Surrogate-model predictions for possibly hypothetical materials (not simulated directly).

Calculations on Fe1 Ni3 Pt2 Sb3 Y3 [P-62m] with ML-PBEsol + SOC yield a bulk resistivity at room temperature of 91 micro-ohm cm.

With ML-r2SCAN+U and HSE06, we obtain for FeF2·2H2O [C2/m] a high-frequency dielectric constant ε_∞ of 2.21.

With ML-r²SCAN, we obtain for a Cu5 S3(010) slab [P-1] a surface energy γ of 0.29 J/m2.

With ML-r2SCAN+rVV10, we obtain for a cubic MgO(100)/LaHg(110) (Pm-3m) junction, fit 2 (remark: this method failed a lab check) a work of interfacial separation of 0.82 J/m2.

Calculations on the (001) surface of V3GeH [P42/mmc] with ML-r²SCAN yield a surface energy γ of 2.20 J/m2.

Calculations on a tetragonal Mo5Si3(110)/orthorhombic NiSb2(101) junction with ML-r2SCAN+rVV10 (remark: this method failed a lab check) yield a work of interfacial separation of 2.66 J/m2.

With ML-r²SCAN, we obtain for Cu2CrTe3 [C2/m] a formation energy per atom of -0.22 eV atom⁻¹.

With ML-r²SCAN, we obtain for Al6 Ni2 Re5 Y1 [P21/m] a bulk elastic modulus of 189 GPa.

Calculations on the Mo(In) alloy at 500 K with ML-r²SCAN yield a GB segregation free energy of -0.95 eV.

Calculations on Ba3ZrGeO12 [Pmma] with ML-r²SCAN yield a static dielectric constant of 14.0.

Calculations on a Ca1 Zn3(10-14) slab [R-3m] with ML-GGA-PBEsol yield an electron work function of 3.36 eV.

With ML-r2SCAN+rVV10, we obtain for single-layer PtTe2 supported on Ti(11-20) a work per unit area to rigidly separate the interface of 4.01 J/m2.